ML-hybrid DFT (HSE06) gives SrCuMgP2 in C2/m a predicted band gap of 0.05 eV.
ML-hybrid DFT (HSE06) predicts that NaAlGe$_{2}$O$_{6}$ in C2/c, no. 15 has a predicted band gap of 5.34 eV.
ML-hybrid DFT (HSE06) predicts that NaSrRhH$_{6}$ in F$\bar{4}$3m, no. 216 has a predicted band gap of 4.41 eV.
ML-GW (G₀W₀@HSE06) predicts that Y$_{7}$ScN$_{8}$ in I4$_{1}$22, no. 98 has a predicted band gap of 1.50 eV.